Formula & Theory & Remark & Result \\
\hline
a-Y0.9N0.1O1.55/In2AsP insulator-semiconductor interface & ML-r²SCAN with hybrid band edges & a learned potential made the glass; this method failed a lab check & Ec(Y0.9N0.1O1.55) - Ec(In2AsP) 2.73 eV \\
amorphous B0.8Al0.2O1.5 on 4H-SiC & ML-r²SCAN with hybrid band edges & a learned potential made the glass; this method failed a lab check & Ec(B0.8Al0.2O1.5) - Ec(4H-SiC) 2.98 eV \\
a-Ga0.7Si0.3O1.41N0.16/GaN insulator-semiconductor interface & ML-r²SCAN with hybrid band edges & a learned potential made the glass; this method failed a lab check & Ec(Ga0.7Si0.3O1.41N0.16) - Ec(GaN) 1.25 eV \\
a-Lu0.6Hf0.4O1.7/GaN insulator-semiconductor interface & ML-r²SCAN with hybrid band edges & a learned potential made the glass; this method failed a lab check & Ec(Lu0.6Hf0.4O1.7) - Ec(GaN) 1.64 eV \\
amorphous Lu0.6B0.4O1.5 on InGaAs2 & ML-r²SCAN with hybrid band edges & a learned potential made the glass; this method failed a lab check & Ec(Lu0.6B0.4O1.5) - Ec(InGaAs2) 3.41 eV \\
amorphous Zr0.8Mg0.2O1.1N0.47 on Si & ML-r²SCAN with hybrid band edges & a learned potential made the glass; this method failed a lab check & Ec(Zr0.8Mg0.2O1.1N0.47) - Ec(Si) 0.79 eV \\
a-Sc0.6Ta0.4O1.9/MoS2 monolayer insulator-semiconductor interface & ML-r²SCAN with hybrid band edges & a learned potential made the glass; this method failed a lab check & Ec(Sc0.6Ta0.4O1.9) - Ec(MoS2) 1.93 eV \\
amorphous Be0.9Si0.1O1.1 on SiGe3 & ML-r²SCAN with hybrid band edges & a learned potential made the glass; this method failed a lab check & Ec(Be0.9Si0.1O1.1) - Ec(SiGe3) 3.68 eV \\
a-SrO/MoS2 monolayer insulator-semiconductor interface & ML-r²SCAN with hybrid band edges & a learned potential made the glass; this method failed a lab check & Ec(SrO) - Ec(MoS2) 2.73 eV \\
a-Y0.8Ga0.2O1.5/InAlAs2 insulator-semiconductor interface & ML-r²SCAN with hybrid band edges & a learned potential made the glass; this method failed a lab check & Ec(Y0.8Ga0.2O1.5) - Ec(InAlAs2) 1.44 eV \\
a-Dy0.6Si0.4O1.03N0.44/GaN insulator-semiconductor interface & ML-r²SCAN with hybrid band edges & a learned potential made the glass; this method failed a lab check; 4f levels left out & Ec(Dy0.6Si0.4O1.03N0.44) - Ec(GaN) 1.87 eV \\
a-BaSrO2/GaN insulator-semiconductor interface & ML-r²SCAN with hybrid band edges & a learned potential made the glass; this method failed a lab check & Ec(BaSrO2) - Ec(GaN) 0.78 eV \\